Machine-learning estimates, not calculations

Calculations on Ni substituting for Zr directly beside W occupying one Zr site in monoclinic ZrO2 with surrogate HSE06 (remark: shallow levels aren't counted) yield a transition level above valence band (+1/0) of 1.23 eV.
Calculations on Li at an interstitial site paired with a single B atom replacing Hf at nearest-neighbour distance in monoclinic HfO2 with ML-predicted HSE06 (remark: shallow levels aren't counted) yield a ε(-1/-2) − E_V of 5.12 eV.
With surrogate HSE06, we obtain for a complex of C in place of one O atom and an O_i interstitial in sapphire (Al2O3) (remark: shallow levels aren't counted) a thermodynamic charge transition level (+6/+4) from the valence band of 0.3 eV.